compound & functional & remark & formation energy [eV/atom] \\
\hline
amorphous Se7Si6S87 & ML-r2SCAN+D3 & a learned potential made the glass & -0.08 \\
amorphous AlGeSbTeSe (atomic ratio Al:Ge:Sb:Te:Se = 8:23:40:24:5) & ML-r2SCAN+D3 & a learned potential made the glass & -0.05 \\
amorphous SiAsSe (atomic ratio Si:As:Se = 5:12:83) & ML-r2SCAN+D3 & a learned potential made the glass & -0.01 \\
amorphous Sc–Ga–Mg–O–N (18.1 at.% Sc, 17.7 at.% Ga, 8.4 at.% Mg, 42.9 at.% O and 12.8 at.% N) & ML-r2SCAN meta-GGA & a learned potential made the glass & -2.42 \\
amorphous As82Ti18 oxide & ML-r2SCAN meta-GGA & a learned potential made the glass & -2.02 \\
amorphous Sb94Ti6 oxide & ML-r2SCAN meta-GGA & a learned potential made the glass & -1.82 \\
amorphous Sb60La31Al9 oxynitride with 20% N & ML-r2SCAN meta-GGA & a learned potential made the glass & -2.08 \\
amorphous Sr–Al–Si–O (24.3 at.% Sr, 12.2 at.% Al, 7 at.% Si and 56.5 at.% O) & ML-r2SCAN meta-GGA & a learned potential made the glass & -3.18 \\
amorphous GeTeSe (atomic ratio Ge:Te:Se = 26:53:21) & ML-r2SCAN+D3 & a learned potential made the glass & 0.00 \\
amorphous Ga–Ti–O–N (24.6 at.% Ga, 16.4 at.% Ti, 37.1 at.% O and 21.8 at.% N) & ML-r2SCAN meta-GGA & a learned potential made the glass & -1.89 \\
amorphous Si–Sc–La–O–N (21.2 at.% Si, 13.5 at.% Sc, 1.8 at.% La, 59.7 at.% O and 3.8 at.% N) & ML-r2SCAN meta-GGA & a learned potential made the glass & -3.10 \\
amorphous GaSiS (atomic ratio Ga:Si:S = 11:43:46) & ML-r2SCAN+D3 & a learned potential made the glass & -0.39 \\
amorphous AsSeS (atomic ratio As:Se:S = 10:79:11) & ML-r2SCAN+D3 & a learned potential made the glass & 0.06 \\
amorphous AsS (atomic ratio As:S = 14:86) & ML-r2SCAN+D3 & a learned potential made the glass & 0.02 \\
amorphous Al–Si–Ta–O (16.4 at.% Al, 16.4 at.% Si, 2.8 at.% Ta and 64.4 at.% O) & ML-r2SCAN meta-GGA & a learned potential made the glass & -2.99 \\
amorphous GaGeS (atomic ratio Ga:Ge:S = 50:14:36) & ML-r2SCAN+D3 & a learned potential made the glass & -0.48 \\